Estimates from a network trained on simulations for real and hypothetical materials:

Within ML-DFT (r2SCAN), AlCuOSe in Cc is found to have an averaged LO-phonon energy E_LO of 45.3 meV.